formula; space group; case; theory; heat of solution from its element [eV]
gold (Au); Fm3̄m; isolated Ag impurity; ML-DFT-r2SCAN; -0.20